Estimates, from a fitted model

# ML-estimated volume per atom V₀ [Å^3]
BiOBr0.8Cl0.2 20.3
rubidium cadmium oxide (Rb₂CdO₄) 18.44
rubidium neodymium terbium oxide (RbNd₀.₂₅Tb₀.₇₅O₂) 17.82
Sr3Zn4Sn13 (space group Pm-3n) 26.7
lead zirconium titanium oxide (PbZr₀.₅₃Ti₀.₄₇O₃) (space group #99) 13.64
barium lanthanum copper oxide (BaLaCuO₄) 14.32
potassium chromium palladium fluoride (K₄Cr₂PdF₁₂) 14.65
GeCl3O8 16.14
SmGe₂B₂ 14.93
CsNi(CO₃)(OH) 13.85
Cr₂ZnK₂H₄O₁₀ (space group #2) 12.51
K2NaGaF6 (space group Fm-3m) 13.98
DyCe₆KS₂O₁₇ 14.68
Eu6Mg23Sb 28.0
MoLi₂S₄O₁₂ 13.67
SrCAu 21.6
cesium molybdenum sulfide (Cs₂Mo₉S₁₁) 21.9
terbium cerium iodide (TbCeI₄) 37.2
Co-Al compound CoAl₂ 13.65
SiAsPt 16.80
Lu-Au-In compound LuAuIn (space group #216) 21.7
gadolinium indium chloride (Gd₂InCl₇) 26.2
ScC₄BrO₁₀ 16.41
Ga-Ni compound GaNi₁₃ (space group #226) 11.07
ZrHfNdBrO₅ 15.19
nickel vanadium chloride (NiV₂Cl₁₂) 24.4
lanthanum barium copper oxide (La₂.₈Ba₀.₂Cu₃O₇.₁) 12.88
Co₃Y₆Ge₆O₅ 16.67
Cr₃Rb₃H₅N 17.74
Fe2O6ScSm 11.24
SrNa₂P₂PtO₈ (space group #12) 13.09
TbH₂CoO₂F₄ 10.65